Machine-learning estimates, not calculations

{"compound": "Fe(110) on InTaO4(−111) (wolframite structure)", "method": "estimated r2SCAN+rVV10", "remark": "this method failed a lab check: a work of adhesion's change between two substrates", "work of separation [J/m²]": 1.7}
{"compound": "VB(101)/Os(0001) interface", "method": "estimated r2SCAN+rVV10", "remark": "this method has passed no lab check, and failed one on pairs that react", "work of separation [J/m²]": 4.7}
{"compound": "orthorhombic Sr2Ta2O7(010) covered by orthorhombic Fe3Al2Si4(010)", "method": "estimated r2SCAN+rVV10", "remark": "this method failed a lab check: work of separation", "work of separation [J/m²]": 1.2}
{"compound": "R-3m RbTmO2(10-14) on Fd-3m C(110)", "method": "estimated r2SCAN+rVV10", "work of separation [J/m²]": 1.1}
{"compound": "tetragonal TaO2(101) covered by tetragonal TiAl(101)", "method": "estimated r2SCAN+rVV10", "work of separation [J/m²]": 3.3}
{"compound": "cubic ScPt3(111) covered by hexagonal Hf2S(10-10)", "method": "estimated r2SCAN+rVV10", "work of separation [J/m²]": 3.1}
{"compound": "rhombohedral MnTiO3(0001) covered by B2 SmRh(111)", "method": "estimated r2SCAN+rVV10", "remark": "this method failed a lab check: work of separation", "work of separation [J/m²]": 2.7}
{"compound": "tetragonal Ti3Ge(110) covered by CsCl-type ErMg(110)", "method": "estimated r2SCAN+rVV10", "work of separation [J/m²]": 2.5}
{"compound": "ε-GaSe(0001) covered by antifluorite Na2O(111)", "method": "estimated r2SCAN+rVV10", "work of separation [J/m²]": 0.3}
{"compound": "hexagonal Ta2GaC(0001) covered by tetragonal HfSiS(001)", "method": "estimated r2SCAN+rVV10", "work of separation [J/m²]": 2.4}
{"compound": "t-ZrO2(100) covered by trigonal Ni2In3(10-10)", "method": "estimated r2SCAN+rVV10", "remark": "this method failed a lab check: work of separation", "work of separation [J/m²]": 1.2}
{"compound": "zircon-type ZrSiO4(110) covered by cubic TiC(100)", "method": "estimated r2SCAN+rVV10", "remark": "this method failed a lab check: work of separation", "work of separation [J/m²]": 0.9}
{"compound": "R-3m KErS2(10-14) on I-42d CuGaTe2(110)", "method": "estimated r2SCAN+rVV10", "work of separation [J/m²]": 0.5}
{"compound": "I4/mmm TiGa3(001) on Cmc21 Ca3Ti2O7(100)", "method": "estimated r2SCAN+rVV10", "remark": "this method failed a lab check: work of separation", "work of separation [J/m²]": 2.1}
{"compound": "tetragonal CuAl2(110) covered by cubic YZn(110)", "method": "estimated r2SCAN+rVV10", "work of separation [J/m²]": 2.5}
{"compound": "orthorhombic TiGe2(111) covered by CsCl-type TiRe(111)", "method": "estimated r2SCAN+rVV10", "work of separation [J/m²]": 4.5}
{"compound": "orthorhombic Ti6Ge5(110) covered by 3C-Ag(111)", "method": "estimated r2SCAN+rVV10", "work of separation [J/m²]": 2.3}
{"compound": "CaCO3(10−14)/Mo(110) interface", "method": "estimated r2SCAN+rVV10", "remark": "this method failed a lab check: a work of adhesion's change between two substrates", "work of separation [J/m²]": 1}
{"compound": "orthorhombic Rb2P3(001) covered by rhombohedral RbLaSe2(10-14)", "method": "estimated r2SCAN+rVV10", "work of separation [J/m²]": 0.3}
{"compound": "hexagonal V2AlC(10-10) covered by hexagonal LaGa2(10-12)", "method": "estimated r2SCAN+rVV10", "work of separation [J/m²]": 1.6}
{"compound": "Fm-3m Th(111) on P63/mmc ZrNi3(0001)", "method": "estimated r2SCAN+rVV10", "work of separation [J/m²]": 3.3}
{"compound": "MoN(0001)/Ti(0001) interface", "method": "estimated r2SCAN+rVV10", "remark": "this method has passed no lab check, and failed one on pairs that react", "work of separation [J/m²]": 5.9}
{"compound": "B2 NdHg(111) covered by rhombohedral B13C2(01-15)", "method": "estimated r2SCAN+rVV10", "work of separation [J/m²]": 3}
{"compound": "cubic PdCu3(111) covered by B35 CoSn(0001)", "method": "estimated r2SCAN+rVV10", "work of separation [J/m²]": 3.7}